Properties predicted by machine learning for materials that may not exist:

Calculations on the (10-17) face of rhombohedral Sr3Y2C2O2 [R-3m] with ML-DFT-r2SCAN yield an ionization potential (IP) of 2.2 eV.

Calculations on the (21-31) face of rhombohedral BCu7Al6O14 [R-3] with ML-DFT-r2SCAN yield an ionization potential (IP) of 4.7 eV.

Calculations on the (0 0 1) face of triclinic V2Si2N8(NK)2·K2N [P-1] with ML-r2SCAN+U+rVV10 yield an ionization potential (IP) of 2.7 eV.

With ML-DFT-r2SCAN, we obtain for the (01-12) surface of Cs2NaP3O9 [R3] an ionization potential (IP) of 6.3 eV.

With ML-DFT-r2SCAN, we obtain for the (0 0 1) face of triclinic DyAl6Co2Cu3Se6 [P-1] (remark: 4f levels left out) an ionization potential (IP) of 5.0 eV.

Calculations on the (1 1 -1) face of monoclinic BaFe2S3 [Pm] with ML-r2SCAN+rVV10 yield an ionization potential (IP) of 4.5 eV.

Calculations on the (1 0 1) face of perovskite MnSnO3 [Pnma] with ML-r2SCAN+U yield an ionization potential (IP) of 5.2 eV.

With ML-DFT-r2SCAN, we obtain for the (0001) surface of Gd2HgO4 [P-3m1] an ionization potential (IP) of 6.1 eV.

With ML-r2SCAN+rVV10, we obtain for the (1 0 1) face of triclinic BaMgMoO5 [P-1] an ionization potential (IP) of 6.0 eV.

With ML-DFT-r2SCAN, we obtain for the (1 1 1) face of monoclinic Gd2Zr2O7 [C2/m] an ionization potential (IP) of 6.1 eV.

With ML-DFT-r2SCAN, we obtain for the (11-20) face of hexagonal PrBr3 [P6_3/m] (remark: 4f levels left out) an ionization potential (IP) of 7.5 eV.

With ML-DFT-r2SCAN, we obtain for the (0 1 0) face of monoclinic Li2SnSiS4 [Cm] an ionization potential (IP) of 5.8 eV.

With ML-r2SCAN+rVV10, we obtain for the (1 0 -2) face of monoclinic SbP3Se6 [P2_1/m] an ionization potential (IP) of 5.2 eV.

Calculations on the (0 0 1) face of orthorhombic CsCuO4 [P2_12_12_1] with ML-DFT-r2SCAN yield an ionization potential (IP) of 5.0 eV.

Calculations on the (10-10) face of hexagonal FrMnH3 [P6_3/mmc] with ML-DFT-r2SCAN yield an ionization potential (IP) of 2.3 eV.

Calculations on the (201) surface of CaSc2O4 [Pnma] with ML-DFT-r2SCAN yield an ionization potential (IP) of 5.6 eV.